crystal  symmetry  case  theory  remark  result
Sb$_2$Te$_2$Se(0001) covered by V$_2$O$_5$(001)  -  -  ML-r2SCAN+rVV10  this method failed a lab check  work of separation 0.33 J/m²
Sr$_3$V deposited on a-ZrO$_2$  -  -  ML-r²SCAN  a learned potential made the glass  unrelaxed work of separation 3.26 J/m²
amorphous Zr63Sc37 oxide  -  -  ML-r2SCAN+rVV10  a learned potential made the glass  Young's modulus 141 GPa
BMoGe  Pnma  $\mathrm{V_{B}}^{×}$ defect, B-rich conditions  ML-r²SCAN  -  formation energy 0.25 eV
Tl$_2$O$_2$  P6$_3$/mmc  -  ML-r²SCAN  -  static dielectric constant 17.3
Sc2GeTe4  C2/m  Na on Sc's site  an ML model of the study of a defect (r2SCAN+rVV10, against HSE06's band edges)  further charges may be stable  defect's formation energy in mid-gap, under the growth that favours it 0.19 eV
Cs$_3$NaPb$_2$F$_9$  P-3m1  (0001)-oriented surface  ML-r²SCAN  -  work function 4.00 eV
CdZnTe$_2$(110) contacted by NbO  -  -  ML-r2SCAN with HSE06 band edges  this method failed a lab check  electron barrier 0.65 eV
mercury in rhodium at 400 K  -  -  ML-r²SCAN  -  free energy of segregation to grain boundaries -0.75 eV
SrMgSi  Pnma  (1 0 1)-oriented surface  ML-BEEF-vdW, on RPBE's structures  -  adsorption energy of H by BEEF-vdW -0.44 eV
Sr$_2$Cr$_4$GaAgS$_{14}$  Pnn2  -  ML-HSE  -  electronic permittivity 6.74
magnesium cyanamide (MgCN$_2$)  I-4m2  $\mathrm{O_{N}}$ defect  ML-HSE  further charges may be stable  transition level above valence band (+1/0) 2.96 eV